Machine-learning estimates, not calculations

formula	symmetry	case	functional	remark	result
zinc-blende InP	F-43m	diffusion of interstitial vanadium, doubly positive	ML-HSE06 hybrid DFT	-	migration barrier 1.43 eV
wurtzite ZnO	P6<sub>3</sub>mc	N-C pair (N<sub>O</sub>–C<sub>i</sub>)	surrogate HSE06 hybrid DFT	shallow levels aren't counted	(0/+1) charge transition level above the VBM 2.37 eV
quartz (SiO<sub>2</sub>)	P3<sub>2</sub>21	Mg-Cu pair (Mg<sub>Si</sub>–Cu<sub>i</sub>)	ML-estimated HSE06 hybrid DFT	-	pairing energy (neutral pair from neutral constituents, > 0 is attractive) 7.02 eV
2H-MoS2	P63/mmc	Mg on Mo's site next to a vacancy of Mo	estimated HSE06 hybrid DFT	shallow levels aren't counted	(−2/−1) charge transition level above the VBM 0.77 eV
corundum (Al<sub>2</sub>O<sub>3</sub>)	-	Cu-Be pair (Cu<sub>Al</sub>–Be<sub>i</sub>)	ML-estimated HSE06 hybrid DFT	-	pairing energy ((Cu<sub>Al</sub>–Be<sub>i</sub>)<sup>×</sup> formed from Cu<sub>Al</sub>′′ + Be<sub>i</sub><sup>••</sup>, > 0 is attractive) 2.95 eV
cassiterite (SnO<sub>2</sub>)	-	B-In pair (B<sub>Sn</sub>–In<sub>Sn</sub>)	ML-estimated HSE06 hybrid DFT	shallow levels aren't counted	(0/+1) charge transition level above the VBM 0.46 eV
bixbyite In<sub>2</sub>O<sub>3</sub>	-	Ba-C pair (Ba<sub>In</sub>–C<sub>O</sub>)	ML-HSE06 hybrid DFT	-	pairing energy (neutral pair from neutral constituents, > 0 is attractive) 3.1 eV
beta-Ga2O3	C2/m	Ti on Ga's site next to interstitial Co	ML-predicted HSE06 hybrid DFT	-	pairing energy ((Ti<sub>Ga</sub>–Co<sub>i</sub>)<sup>•</sup> formed from Ti<sub>Ga</sub><sup>×</sup> + Co<sub>i</sub><sup>•</sup>, > 0 is attractive) 0 eV
monoclinic HfO2	P21/c	Sc on Hf's site next to Si on Hf's site	ML-estimated HSE06 hybrid DFT	shallow levels aren't counted	(−1/0) charge transition level above the VBM 0.98 eV
2H-AlN	-	Ge-Ni pair (Ge<sub>Al</sub>–Ni<sub>Al</sub>)	surrogate HSE06 hybrid DFT	shallow levels aren't counted	(0/+1) charge transition level below the CBM 4.69 eV
InGaZnO4	P2/m	Be on Ga's site next to Ca on Zn's site, an ordered alloy	ML-predicted HSE06 hybrid DFT	shallow levels aren't counted	(−1/0) charge transition level above the VBM 0.89 eV
4H-SiC	-	Pt-O pair (Pt<sub>Si</sub>–O<sub>i</sub>)	ML-estimated HSE06 hybrid DFT	-	pairing energy ((Pt<sub>Si</sub>–O<sub>i</sub>)′ formed from Pt<sub>Si</sub>′ + O<sub>i</sub><sup>×</sup>, > 0 is attractive) 0.98 eV
zinc-blende GaAs	-	Li-Te pair (Li<sub>Ga</sub>–Te<sub>As</sub>)	ML-estimated HSE06 hybrid DFT	shallow levels aren't counted	(−1/0) charge transition level below the CBM 1.28 eV
ZrO2	P21/c	Cr migration by the interstitial mechanism, monoclinic, charge +4	surrogate r2SCAN meta-GGA	-	migration barrier 2.33 eV
HfZrO<sub>4</sub>	Pc	Te-Mn pair (Te<sub>O</sub>–Mn<sub>i</sub>), ordered alloy	surrogate HSE06 hybrid DFT	-	pairing energy ((Te<sub>O</sub>–Mn<sub>i</sub>)<sup>••••••</sup> formed from Te<sub>O</sub><sup>••</sup> + Mn<sub>i</sub><sup>••••</sup>, > 0 is attractive) -0.79 eV
anatase (TiO<sub>2</sub>)	-	Mg-Nb pair (Mg<sub>Ti</sub>–Nb<sub>Ti</sub>)	ML-predicted HSE06 hybrid DFT	-	pairing energy ((Mg<sub>Ti</sub>–Nb<sub>Ti</sub>)<sup>•</sup> formed from Mg<sub>Ti</sub><sup>×</sup> + Nb<sub>Ti</sub><sup>•</sup>, > 0 is attractive) 0.12 eV